Surrogate-model predictions

compound, system, functional, result
4H-SiC, nearest-neighbor pair of a vacant Si site and substitutional Sr on the Si sublattice, ML-HSE06, defect-pair binding energy for Sr_Si(+2) + v_Si(0) → Sr_Si–v_Si(+2) 2.56 eV
"crystalline InGaZnO4, with Ga and Zn ordered in rows", Si on the Ga site beside Fe at a Zn site, ML-predicted HSE06, binding energy at E_F = the conduction band's bottom 0.1 eV